# Values estimated by a neural network for real and hypothetical materials (not simulated directly)

Within ML-r²SCAN+rVV10, Ba2Mg10Bi3Sb3As2 (space group Pm) is found to have an electron band mass of 0.37 m_e. Within ML-r2SCAN, monoclinic C2LaO6Rb (space group C2/c, no. 15) is found to have an electron band mass of 2.9 m_e.